Estimated by a model fitted to DFT

[surrogate r2SCAN+rVV10] cubic Li2AgSb(100) on tetragonal HgCdTe2(001) [zincblende (100)]: ideal work of separation (W_sep) = 0.99 J/m2
[surrogate r2SCAN+rVV10] Pnnm PtGe2(110) on C2/m Ni3Sn4(001): ideal work of separation (W_sep) = 1.67 J/m2
[surrogate r2SCAN+rVV10] hexagonal InGaO3(0001) on cubic CdS(110): ideal work of separation (W_sep) = 1.15 J/m2
[surrogate r2SCAN+rVV10] hexagonal YGa2(10-11) on hexagonal SrP(10-10) (remark: this method failed a lab check: work of separation): ideal work of separation (W_sep) = 1.52 J/m2
[surrogate r2SCAN+rVV10] cubic CoSi(100) on hcp Er(0001): ideal work of separation (W_sep) = 3.8 J/m2
[surrogate r2SCAN+rVV10] hexagonal LiPd(10-10) on cubic NaCl(100) (remark: this method failed a lab check: work of separation): ideal work of separation (W_sep) = 0.54 J/m2
[surrogate r2SCAN+rVV10] P42/nmc HgI2(001) on F-43m YNiBi(100): ideal work of separation (W_sep) = 1.33 J/m2
[surrogate r2SCAN+rVV10] C15 ScNi2(111) on trigonal GaPO4(0001) (remark: this method failed a lab check: work of separation): ideal work of separation (W_sep) = 3.75 J/m2